wurtzite-derived MoZn3N4; ML-r²SCAN (remark: without LO-TO splitting); highest Γ-point phonon frequency: 860 1/cm
CoRh5Al6 [Cmmm]; ML-r²SCAN; formation enthalpy: -1.06 eV/atom
ML Sb2Te3 in contact with Pt3Sn (111); ML-r2SCAN+rVV10; unrelaxed W_sep: 1.30 J/m2
TaLa2P7O22 [P21/c, No. 14]; ML-r²SCAN; hole effective mass m_p*: 22.7 m_e
EuRhO3 [P21/m, No. 11]; ML-G0W0 with spin-orbit coupling; predicted band gap: 1.44 eV
Mg2Cu on GaN(0001); ML-r2SCAN with HSE06 band edges (remark: this method failed a lab check); φ_Bn: 1.10 eV
Rh18MoFe3Ga17Hf [I-4m2, No. 119]; ML-r²SCAN; formation enthalpy: -0.60 eV/atom
Sn4LiCs3(130) surface [Cmcm, No. 63], from the bulk band edges; ML-HSE06; ionization potential: 2.61 eV
BeCN2 [Pmn21], (101) surface, from the bulk band edges; ML-HSE06; ionization potential: 6.77 eV
Al2InSb3 [Cc, No. 9]; ML-r2SCAN+rVV10; bulk modulus B: 54 GPa
Ni5PtAl6 [R3m]; ML-r²SCAN; bulk modulus B: 178 GPa
Sr2Si2Se5(10-1) surface [P21/c, No. 14], from the bulk band edges; ML-r2SCAN+rVV10; ionization potential: 4.85 eV
a-Nb0.9La0.1O2.4/ML MoS2 interface; ML-r2SCAN with hybrid band edges (remark: a learned potential made the glass; this method failed a lab check); conduction band lineup (Nb0.9La0.1O2.4 measured from MoS2): 0.60 eV
amorphous Ag21Ge7Ga65Se7; ML-r2SCAN+rVV10 (remark: a learned potential made the glass); ρ: 6.49 g/cc
MgPdF6 [R-3, No. 148]; ML-r²SCAN; static relative permittivity: 4.97
In3MgSb3Te [Pn-3m, No. 224]; ML-r²SCAN; high-frequency dielectric constant ε_∞ (r2SCAN): 12.1
AmFrSe2 [R-3m, No. 166], neutral vacant Se site (Va_Se), Se-rich chemical potentials; ML-r2SCAN+rVV10; formation energy: 3.04 eV
SrSnO3/SrHfO3 heterojunction, pseudomorphic on Ba0.5Pb0.5Hf0.25Sn0.75O3(001); an ML model of a dielectric-dependent hybrid + SOC (remark: this method failed a lab check); conduction band lineup (SrHfO3 measured from SrSnO3): 2.43 eV
ML α-In2Se3 (octahedral In down) in contact with Bi (0001); ML-r2SCAN+rVV10 with HSE06 band edges (remark: this method failed a lab check); φ_Bn: -0.43 eV
Sc2O3 [Ia-3], N on O's site; ML-HSE06 (remark: further charges may be stable); charge-state transition level (0/+) referenced to the VBM: 1.86 eV
amorphous Te73La27 oxide; ML-r2SCAN+rVV10 (remark: a learned potential made the glass); ΔE_f: -1.80 eV/atom
ScLaO3 [Pnma, No. 62], Fe incorporated on the Sc sublattice (Fe_Sc), optimal growth conditions for forming the defect; ML-r2SCAN with HSE06 band edges (remark: further charges may be stable); defect formation energy at mid-gap: 0.28 eV
Sr0.5Pb0.5Zr0.25Ge0.75O3/BaTixGe1−xO3 (x = 0.25) heterojunction, pseudomorphic on PbZrO3(001); an ML model of a dielectric-dependent hybrid + SOC (remark: this method failed a lab check); conduction band lineup (BaTi0.25Ge0.75O3 measured from Sr0.5Pb0.5Zr0.25Ge0.75O3): -1.20 eV
PtS (110) with a La2O2S (0001) overlayer, fit 3; ML-r2SCAN+rVV10 with HSE06 band edges; valence band lineup (La2O2S measured from PtS): -1.14 eV